Fe(110)/ML GaTe | ML-r²SCAN+rVV10 with HSE06 band edges (remark: this method failed a lab check) | electron barrier 0.63 eV